Machine-learning estimates, not calculations

1. 4H-CSi, complex formed by a Li interstitial defect and substitutional S on the C site: ML-estimated HSE06 association energy (E_F at the VBM, energy cost of separating the pair) -0.82 eV
2. GaP, complex formed by a Na interstitial defect and substitutional Se on the P site: ML-HSE06 association energy (neutral pair from neutral constituents, energy cost of separating the pair) -0.12 eV
3. θ-Al2O3 [C2/m], Ga on Al's site next to interstitial Na: estimated HSE06 association energy (Ga_Al⁰ + Na_i⁺¹ → (Ga_Al-Na_i)⁺¹, energy cost of separating the pair) 0.04 eV
4. rutile (O2Ti), complex formed by substitutional W on the Ti site and substitutional Mo on the Ti site: ML-predicted HSE06 association energy (Mo_Ti⁰ + W_Ti⁺¹ → (Mo_Ti-W_Ti)⁺¹, energy cost of separating the pair) 0.11 eV